# A fitted model's guesses for known or invented materials (not calculations)

| Crystal | Theory | Remark | Energy of formation [eV/atom] |
|---|---|---|---|
| amorphous Al58Si27P15 oxide | ML-r²SCAN+rVV10 | a learned potential made the glass | -3.0 |
| amorphous Si0.56Mg0.18Y0.17Nb0.09OxNy (N/(N+O) = 0.18) | ML-r²SCAN+rVV10 | a learned potential made the glass | -2.8 |
| amorphous In0.4Sn0.3W0.15Ge0.15O1.95 | ML-r²SCAN+rVV10 | a learned potential made the glass | -1.8 |
| amorphous Fe35S44Sn21 | ML-r²SCAN+rVV10 | a learned potential made the glass | -0.3 |
| amorphous Si–C–H (32 at.% Si, 25 at.% C and 43 at.% H, ρ = 1.772 g/cm³) | ML-r²SCAN+rVV10 | a learned potential made the glass | 0.0 |
| amorphous Ge58Hf28Ca14 oxide | ML-r²SCAN+rVV10 | a learned potential made the glass | -2.5 |
| amorphous Al49P17Sn18Zn16 oxide | ML-r²SCAN+rVV10 | a learned potential made the glass | -2.6 |
| amorphous Sn0.52In0.25Ge0.23O1.875 | ML-r²SCAN+rVV10 | a learned potential made the glass | -1.7 |
| amorphous B11Ir16Si5Zr68 | ML-r2SCAN | a learned potential made the glass | -0.4 |
| amorphous Si0.69P0.31O2.155 | ML-r²SCAN+rVV10 | a learned potential made the glass | -2.7 |
| amorphous Ga12As6Te82 | ML-r²SCAN+rVV10 | a learned potential made the glass | 0.0 |
| amorphous As19Se81 | ML-r²SCAN+rVV10 | a learned potential made the glass | 0.0 |
| amorphous Si77C23 at 1.587 g/cm³ | ML-r²SCAN+rVV10 | a learned potential made the glass | 0.4 |
| amorphous Si56Mg24B20 oxynitride with 43% N | ML-r²SCAN+rVV10 | a learned potential made the glass | -2.0 |
| amorphous Co59Mo15Sn18Zr8 | ML-r2SCAN | a learned potential made the glass | 0.1 |
| amorphous H9N11W80 (ρ = 2.310 g/cm³) | ML-r²SCAN+rVV10 | a learned potential made the glass | 0.4 |